Q: What does ML-r2SCAN give for Nd2FeO3N in I4mm?
A: The maximum longitudinal piezoelectric coefficient d_33* is 10.9 pC/N.

Task: estimate the ML-r²SCAN+rVV10 and r²SCAN result for NaAl5Te8 in C2.
Answer: maximum longitudinal piezoelectric coefficient d_33* 3.6 pC/N